Output of a DFT surrogate for known or invented materials:

Formula & Symmetry & Functional & Result \\
\hline
YLa$_5$N$_4$ (201) surface & C2/m & ML-r²SCAN & surface energy 0.8 J/m2 \\
TiZnSi$_5$ (112) surface & P4/mmm & ML-RPBE & adsorption energy of CO by RPBE -0.8 eV \\